Machine-learning estimates, not calculations

At the ML-r2SCAN+rVV10 level, an Ir4Si5(100)/iridium(111) junction shows an interface separation energy of 3.71 J/m².

According to ML-r2SCAN+rVV10, a zinc germanium nitride (010)/cubic cadmium selenide (110) junction has an interface separation energy of 0.69 J/m².

At the ML-r2SCAN+rVV10 level, an Y2BiO2(101)/hexagonal cobalt(0001) junction shows an interface separation energy of 1.66 J/m².

At the ML-r2SCAN+rVV10 level, Bi(0001) on CoSi(110) (FeSi structure) (remark: this method has passed no lab check, and failed one on pairs that react) shows a work of interfacial separation per unit area of 0.81 J/m².

According to ML-r2SCAN+rVV10, a dititanium oxide (01-11)/zinc indium selenide (001) junction (remark: this method failed a lab check: work of separation) has an interface separation energy of 2.19 J/m².

According to ML-r2SCAN+rVV10, a molybdenum diphosphide (010)/Ba2HfS4(001) junction (remark: this method failed a lab check: work of separation) has an interface separation energy of 0.64 J/m².

At the ML-r2SCAN+rVV10 level, a BaAg2(011)/calcium hydride (011) junction (remark: this method failed a lab check: work of separation) shows an interface separation energy of 0.95 J/m².

According to ML-r2SCAN+rVV10, chromium(110) bonded to Nb-terminated niobium diboride (0001) (remark: this method has passed no lab check, and failed one on pairs that react) has a work of interfacial separation per unit area of 4.81 J/m².

At the ML-r2SCAN+rVV10 level, a scandium dodecaboride (111)/indium monoselenide (0001) [P-6m2] junction (remark: this method failed a lab check: work of separation) shows an interface separation energy of 0.41 J/m².

At the ML-r2SCAN+rVV10 level, a nickel monosilicide (001)/cesium dichloroiodide (01-12) junction (remark: this method failed a lab check: work of separation) shows an interface separation energy of 1.1 J/m².

According to ML-r2SCAN+rVV10, a Mo3Al2C(100)/trivanadium silicide (100) junction has an interface separation energy of 5.36 J/m².

According to ML-r2SCAN+rVV10, a thorium disulfide (100)/silicon(100) junction has an interface separation energy of 1.42 J/m².

At the ML-r2SCAN+rVV10 level, a rubidium iodate (11-20)/monoclinic gallium oxide (100) junction shows an interface separation energy of 0.52 J/m².

At the ML-r2SCAN+rVV10 level, a LaPt2(100)/niobium arsenide (001) junction shows an interface separation energy of 3.35 J/m².

At the ML-r2SCAN+rVV10 level, a LaRu2(110)/tantalum diboride (10-11) junction shows an interface separation energy of 3.77 J/m².

At the ML-r2SCAN+rVV10 level, a palladium diantimonide (111)/MgO2H2(0001) junction (remark: this method failed a lab check: work of separation) shows an interface separation energy of 0.38 J/m².

According to ML-r2SCAN+rVV10, a Zr5Si3(0001)/LiPd(0001) junction has an interface separation energy of 3.55 J/m².

At the ML-r2SCAN+rVV10 level, a titanium disilicide (111) [Fddd]/CuRhO2(10-11) junction (remark: this method failed a lab check: work of separation) shows an interface separation energy of 3.15 J/m².

According to ML-r2SCAN+rVV10, a bcc tungsten(111)/RbNdSe2(10-11) junction (remark: this method failed a lab check: work of separation) has an interface separation energy of 1.36 J/m².

At the ML-r2SCAN+rVV10 level, a Ti3InN(111)/BaNb4O6(001) junction shows an interface separation energy of 2.31 J/m².

According to ML-r2SCAN+rVV10, a niobium diarsenide (20-1)/YGe(001) junction has an interface separation energy of 2.05 J/m².

At the ML-r2SCAN+rVV10 level, Fm-3m K2PtCl6(111) on R-3 CrGeTe3(0001) shows an interface separation energy of 0.3 J/m².

According to ML-r2SCAN+rVV10, a HgIn(01-12)/titanium nitride (100) junction has an interface separation energy of 1.06 J/m².

At the ML-r2SCAN+rVV10 level, a δ-NbN(100)/yttrium diboride (10-11) junction shows an interface separation energy of 2.34 J/m².